Machine-learning estimates, not calculations

Formula, Space group, System, Theory, Remark, Result
θ-Al2O3, -, Cl_O-Hf_Al pair, ML-HSE06, shallow levels aren't counted, energy of the 0/-2 transition above the valence band top 6.54 eV
α-quartz SiO2, P3221, Ba on Si's site next to interstitial N, ML-HSE06, -, neutral complex dissociation energy 3.72 eV
monoclinic HfO2, P21/c, nearest-neighbour configuration of Nb on the Hf sublattice and F on the O sublattice, ML-predicted HSE06, -, binding energy (positive if they attract) (F_O(+1) + Nb_Hf(+1) → F_O–Nb_Hf(+2)) -0.31 eV
HfZrO4, Pc, "La on Hf's site next to interstitial F, an ordered alloy", ML-predicted HSE06, shallow levels aren't counted, transition level above valence band (+1/0) 0.6 eV